Estimates from a network trained on simulations for materials that may not exist (not first-principles results)

(001)-oriented ordered Rb₂AuSb₀.₅P₀.₅ surface [Amm2, no. 38], from the bulk band edges
functional: ML-r2SCAN meta-GGA
ionisation energy: 1.9 eV

(100)-oriented Y₂ZnSe₄ surface [I4̄, no. 82], from the bulk band edges
functional: ML-HSE06 hybrid DFT
ionisation energy: 6.4 eV

Bi2S3 [P21/m], (012) surface, from the bulk band edges
functional: ML-r2SCAN+rVV10
ionisation energy: 5.8 eV

(100)-oriented FeRbF₄ surface [Cmcm, no. 63], from the bulk band edges
functional: ML-HSE06 hybrid DFT
ionisation energy: 8.4 eV

(12̄1)-oriented MoZrO₄ surface [P1̄, no. 2], from the bulk band edges
functional: ML-HSE06 hybrid DFT
ionisation energy: 5.9 eV

(101)-oriented ordered In₀.₇₅Al₀.₂₅P surface [I4̄2m, no. 121], from the bulk band edges
functional: ML-HSE06 hybrid DFT
ionisation energy: 5.4 eV

Zn2PbSiAs4 [R3], (10-11) surface, from the bulk band edges
functional: ML-HSE06 hybrid DFT
ionisation energy: 4.8 eV

(101)-oriented C₁₄H₈O₃ surface [P2₁2₁2, no. 18], from the bulk band edges
functional: ML-HSE06 hybrid DFT
ionisation energy: 6.3 eV

Fe2O3 [C2/c], (100) surface, from the bulk band edges
functional: ML-r2SCAN+U
ionisation energy: 6.3 eV

(011̄)-oriented MoCuO₄ surface [P1̄, no. 2], from the bulk band edges
functional: ML-HSE06 hybrid DFT
ionisation energy: 8.5 eV

Hf4Zn4Se3S9 [Pmma], (100) surface, from the bulk band edges
functional: ML-r2SCAN meta-GGA
ionisation energy: 5.8 eV

(331̄)-oriented GeNbO₄ surface [Cc, no. 9], from the bulk band edges
functional: ML-HSE06 hybrid DFT
ionisation energy: 7.3 eV

(101̄0)-oriented Gd₆TeO₁₂ surface [R3̄, no. 148], from the bulk band edges
functional: ML-r2SCAN meta-GGA
ionisation energy: 5.3 eV

(112̄2)-oriented SnCuSc₃S₇ surface [P6₃, no. 173], from the bulk band edges
functional: ML-HSE06 hybrid DFT
ionisation energy: 6.3 eV

(013)-oriented Ho₆Dy₁₂H₂₄Se₅S₁₀ surface [Amm2, no. 38], from the bulk band edges
functional: ML-HSE06 hybrid DFT
remark: 4f levels left out
ionisation energy: 5.3 eV

(110)-oriented TiCdO₃ surface [P2/c, no. 13], from the bulk band edges
functional: ML-r2SCAN meta-GGA
ionisation energy: 7.1 eV

Rh₂O₃(II), (001) face, from the bulk band edges
functional: ML-HSE06 hybrid DFT
ionisation energy: 7.2 eV

(023)-oriented PrSiBrO₃ surface [P1̄, no. 2], from the bulk band edges
functional: ML-r2SCAN meta-GGA
remark: 4f levels left out
ionisation energy: 7.3 eV

(100)-oriented ZnLa₆P₁₀ surface [Fdd2, no. 43], from the bulk band edges
functional: ML-HSE06 hybrid DFT
ionisation energy: 4.2 eV

(010)-oriented As₂Si₃ surface [Pbcn, no. 60], from the bulk band edges
functional: ML-r2SCAN meta-GGA
ionisation energy: 5.1 eV

(110)-oriented Al₅Se₉B surface [Cmc2₁, no. 36], from the bulk band edges
functional: ML-r2SCAN meta-GGA
ionisation energy: 6.5 eV

(102̄)-oriented NH₄N₂SO₂F₅ surface [P2₁/m, no. 11], from the bulk band edges
functional: ML-HSE06 hybrid DFT
ionisation energy: 8.5 eV

Zn4BeS5 [I-4], (001) surface, from the bulk band edges
functional: ML-r2SCAN+rVV10
ionisation energy: 6.0 eV

As2S3 [C2], (010) surface, from the bulk band edges
functional: ML-HSE06 hybrid DFT
ionisation energy: 6.2 eV